crystal  space group  functional  average longitudinal optical (LO) phonon energy [meV]
VZr4(SbO4)6  R-3  ML-DFT-r2SCAN  67.8
Cd1 S2 Zn1  No. 31  ML-r2SCAN+rVV10 and r2SCAN  37.9
Bi3 Ca2 F20 K3 Sr2  No. 35  ML-DFT-r2SCAN  42.2
As2 Mg1 O6  No. 193  ML-DFT-r2SCAN  76.3
antimonic sulfide (Sb2S5)  No. 12  ML-r2SCAN+rVV10 and r2SCAN  23.3
Bi1 F7 Si1  No. 4  ML-DFT-r2SCAN  49.4
DyInS2  R-3m  ML-r2SCAN+rVV10 and r2SCAN  24.1
Ag1 Ba1 Gd1 Te3  No. 63  ML-r2SCAN+rVV10 and r2SCAN  16.8
F10 Hf1 Ra3  No. 63  ML-DFT-r2SCAN  34.8
F4 O6 P1 Sn3 Ta1  No. 8  ML-DFT-r2SCAN  45.7
aurous bromide (AuBr)  No. 216  ML-DFT-r2SCAN  12.0
F6 Fe1 Sc1  No. 1  ML-DFT-r2SCAN  62.7